Values estimated by a neural network (not first-principles results)

Task: estimate the ML-r2SCAN+rVV10 result for Ag₃TaO₂Se₂ (I4̄).
Answer: shear modulus G 11.8 GPa